Surrogate-model predictions

compound & symmetry & system & method & remark & result \\
\hline
3C-SiC & F-43m & Cl on C's site next to Ga on C's site & ML-HSE06 hybrid DFT & - & pair binding energy (positive if bound) for (Cl_{C}–Ga_{C})[+1] from Cl_{C}[+2] + Ga_{C}[-1] 1.07 eV \\
hafnium zirconium oxide HfZrO₄ & Pc, no. 7 & zinc-iron pair (Zn_{Hf}–Feᵢ), an ordered alloy & ML-HSE06 hybrid DFT & shallow levels aren't counted & ε(+1/0) − Ev 2.41 eV \\
HfO2 & Pca21 & As on O's site next to Sn on Hf's site & ML-predicted HSE06 hybrid DFT & shallow levels aren't counted & ε(+5/+3) − Ev 1.62 eV \\
anatase TiO2 & I41/amd & Cl on O's site next to W on Ti's site & ML-predicted HSE06 hybrid DFT & - & pair binding energy (positive if bound) for Fermi energy at the conduction band edge 0.01 eV \\
hexagonal GaN & - & calcium-tantalum pair (Ca_{Ga}–Ta_{Ga}) & estimated HSE06 hybrid DFT & - & pair binding energy (positive if bound) for (Ca_{Ga}–Ta_{Ga})[+1] from Ca_{Ga}[-1] + Ta_{Ga}[+2] 1.17 eV \\
β-Ga2O3 & C2/m & W on Ga's site next to interstitial Li & ML-HSE06 hybrid DFT & shallow levels aren't counted & ε(+3/+2) − Ev 2.05 eV \\
alpha-Al2O3 & R-3c & N on O's site next to Re on Al's site & surrogate HSE06 hybrid DFT & shallow levels aren't counted & ε(+2/+1) − Ev 1.89 eV \\
zinc-blende CdTe & - & interstitial carbon diffusion, doubly positive & ML-estimated r2SCAN meta-GGA & - & migration barrier 0.81 eV \\
monoclinic ZrO₂ & - & rhenium-hydrogen pair (Re_{Zr}–Hᵢ) & ML-HSE06 hybrid DFT & shallow levels aren't counted & ε(+1/0) − Ev 3.73 eV \\
Si-I & - & chlorine-cobalt pair (Clᵢ–Coᵢ) & ML-HSE06 hybrid DFT & shallow levels aren't counted & ε(+2/+1) − Ev 0.57 eV \\
wurtzite ZnO & - & copper-phosphorus pair (Cu_{Zn}–P_{O}) & ML-HSE06 hybrid DFT & shallow levels aren't counted & ε(+4/+3) − Ev 0.09 eV \\
quartz (SiO₂) & P3₂21, no. 154 & hafnium-sulfur pair (Hf_{Si}–S_{O}) & ML-estimated HSE06 hybrid DFT & - & pair binding energy (positive if bound) for neutral pair from neutral constituents 0.08 eV \\